VInP5Se8O7 (space group P1)
functional: ML-r2SCAN+U and HSE06
electronic permittivity: 4.2

RhGa on top of Si (111), with segregated Mg
functional: ML-DFT (r2SCAN)
interface energy: 0.2 J/m²